ML estimates for known or invented materials

LuZn2Ti2F15 [R3c, #161] by ML-PBE0 (remark: without LO-TO splitting) -> highest phonon wavenumber at q = 0 (without LO–TO splitting) 720 cm-1
HgBeS2 [Pna21, #33] by ML-DFT-r2SCAN (remark: without LO-TO splitting) -> highest phonon wavenumber at q = 0 (without LO–TO splitting) 553 cm-1
Ca3SrNb2O9 [P63/m, #176] by ML-DFT-r2SCAN (remark: without LO-TO splitting) -> highest phonon wavenumber at q = 0 (without LO–TO splitting) 829 cm-1
SrAl2Se4 [P-3m1, #164] by ML-r²SCAN+rVV10 (remark: without LO-TO splitting) -> highest phonon wavenumber at q = 0 (without LO–TO splitting) 464 cm-1
YInO2Te [P21/m, #11] by ML-DFT-r2SCAN (remark: without LO-TO splitting) -> highest phonon wavenumber at q = 0 (without LO–TO splitting) 541 cm-1
Na2ZnSnSe4 [I-42m, #121] by ML-DFT-r2SCAN (remark: without LO-TO splitting) -> highest phonon wavenumber at q = 0 (without LO–TO splitting) 248 cm-1
SrSn2Se3 [Pmc21] by ML-r²SCAN+rVV10 (remark: without LO-TO splitting) -> highest phonon wavenumber at q = 0 (without LO–TO splitting) 200 cm-1
Ca2MnSnO6 [R3, #146] by ML-r²SCAN+U (remark: without LO-TO splitting) -> highest phonon wavenumber at q = 0 (without LO–TO splitting) 710 cm-1